| compound | symmetry | theory | predicted E$_{onset}$ − E$_{g}$ [eV] |
|---|---|---|---|
| C$_{14}$H$_{18}$Na$_{2}$Cl$_{4}$N$_{2}$ | P2$_{1}$/c, no. 14 | ML-r2SCAN+rVV10 shifted to the HSE06 gap | 0.05 |
| NaAcMgH6 | P-1 | ML-r2SCAN shifted to the HSE06 gap | 0.44 |
| Cs$_{5}$I$_{24}$K$_{6}$RbTe$_{3}$ | Cmc2$_{1}$, no. 36 | ML-r2SCAN+rVV10 shifted to the HSE06 gap | 0.11 |
| CdO$_{6}$Sr$_{2}$U | P2$_{1}$/c, no. 14 | ML-r2SCAN shifted to the HSE06 gap | 0.52 |
| C$_{10}$H$_{20}$BrNO$_{3}$ | Cc, no. 9 | ML-r2SCAN+rVV10 shifted to the HSE06 gap | 0.05 |
| Br$_{3}$In | C2/m, no. 12 | ML-r2SCAN+rVV10 shifted to the HSE06 gap | 0.17 |
| Bi$_{2}$MgO$_{4}$ | P4$_{2}$/mbc, no. 135 | ML-r2SCAN+rVV10 shifted to the HSE06 gap | 0.26 |
| C$_{8}$H$_{10}$Cl$_{4}$O$_{2}$ | P$\bar{1}$, no. 2 | ML-r2SCAN+rVV10 shifted to the HSE06 gap | 0.10 |
| C12H8Cl2O4Pd | P21 | ML-r2SCAN+rVV10 shifted to the HSE06 gap | 0.08 |
| Be$_{3}$Te$_{4}$Zn | P$\bar{4}$3m, no. 215 | ML-r2SCAN shifted to the HSE06 gap with spin–orbit coupling | 0.77 |
| Sn2ClF3 | C2221 | ML-r2SCAN shifted to the HSE06 gap | 0.18 |
| CdHf$_{2}$Mg$_{3}$Se$_{8}$ | Cmc2$_{1}$, no. 36 | ML-r2SCAN+rVV10 shifted to the HSE06 gap | 0.29 |
| BaNa$_{2}$O$_{12}$V$_{4}$ | P4/nbm, no. 125 | ML-r2SCAN shifted to the HSE06 gap | 0.06 |
| Au$_{2}$O$_{4}$Zn | I4$_{1}$/a, no. 88 | ML-r2SCAN shifted to the HSE06 gap | 0.18 |
| CrF$_{8}$LaNa$_{2}$ | Cmmm, no. 65 | ML-r2SCAN+U shifted to the HSE06 gap | 1.14 |
| Cl$_{7}$NaYb$_{2}$ | Cmm2, no. 35 | ML-r2SCAN shifted to the HSE06 gap | 0.01 |
| BaCo$_{2}$S$_{5}$Zn$_{2}$ | P$\bar{4}$2m, no. 111 | ML-r2SCAN shifted to the HSE06 gap | 0.25 |
| Sr3TiO5 | I4/mcm | ML-r2SCAN shifted to the HSE06 gap | 0.28 |
| Br$_{4}$I$_{2}$RuTl$_{2}$ | C2/m, no. 12 | ML-r2SCAN+rVV10 shifted to the HSE06 gap | 0.17 |
| K3Ac2ScRuS8 | C2/m | ML-r2SCAN+rVV10 shifted to the HSE06 gap | 0.12 |
| Ba$_{2}$MgSe$_{6}$U | P$\bar{1}$, no. 2 | ML-r2SCAN+rVV10 shifted to the HSE06 gap | 0.20 |
| N12H11FO4S | P-1 | ML-r2SCAN+rVV10 shifted to the HSE06 gap | 0.07 |
| BiCdHK$_{2}$ | P2$_{1}$/m, no. 11 | ML-r2SCAN+rVV10 shifted to the HSE06 gap | 0.11 |
| KSb2Cl7 | P-1 | ML-r2SCAN+rVV10 shifted to the HSE06 gap | 0.09 |
| Na5ReO6 | Pm | ML-r2SCAN shifted to the HSE06 gap | 0.14 |
| CuLa$_{2}$S$_{5}$Y | Pnma, no. 62 | ML-r2SCAN shifted to the HSE06 gap | 0.52 |
| C$_{6}$H$_{12}$SrO$_{14}$V$_{2}$ | P$\bar{1}$, no. 2 | ML-r2SCAN+rVV10 shifted to the HSE06 gap | 0.06 |
| Cl$_{4}$FeMn | C2/m, no. 12 | ML-r2SCAN+U+rVV10 shifted to the HSE06 gap | 0.60 |
| Al$_{4}$Li$_{3}$O$_{8}$ | C2/m, no. 12 | ML-r2SCAN+U shifted to the HSE06 gap | 0.15 |
| CH$_{4}$C$_{5}$ | Pcca, no. 54 | ML-r2SCAN+rVV10 shifted to the HSE06 gap | 0.10 |
| Gd$_{2}$O$_{12}$S$_{3}$ | P$\bar{4}$2$_{1}$m, no. 113 | ML-r2SCAN shifted to the HSE06 gap | 0.06 |
| CaMnO$_{6}$SrW | F$\bar{4}$3m, no. 216 | ML-r2SCAN+U shifted to the HSE06 gap | 0.21 |